| Formula | Method | Remark | Electron barrier from the first layer into the second [eV] |
|---|---|---|---|
| In0.3125Al0.6875As0.125P0.875/Al0.1875Ga0.8125As on GaAs(001) | ML-HSE06+SOC | this method failed a lab check | 0.10 |
| junction between ZnO and InxGa1−xN (x = 0.1875), strained to ZnO (0001) | ML-HSE06+SOC | this method failed a lab check | -0.19 |
| junction between AlxGa1−xAs (x = 0.3125) and Si1−xGex (x = 0.3125), strained to GaAs (001) | ML-HSE06+SOC | this method failed a lab check | -0.59 |
| junction between Cd0.25Mg0.75S0.875Se0.125 and AlxGa1−xAs (x = 0.5), strained to GaAs (001) | ML-HSE06+SOC | this method failed a lab check | 0.36 |
| In0.6875Ga0.3125As0.6875Sb0.3125/In0.125Al0.875Sb on InAs(001) | ML-HSE06+SOC | this method failed a lab check | 1.18 |
| junction between ZnS1−xTex (x = 0.3125) and Al0.3125Ga0.6875As0.3125P0.6875, strained to GaAs (110) | ML-HSE06+SOC | this method failed a lab check | 0.22 |
| junction between Al0.9375Ga0.0625As0.0625P0.9375 and AlxGa1−xAs (x = 0.3125), strained to GaAs (001) | ML-HSE06+SOC | this method failed a lab check | 0.53 |
| InAs/In0.5Al0.5As0.6875Sb0.3125 on InP(001) | ML-HSE06+SOC | this method failed a lab check | 0.81 |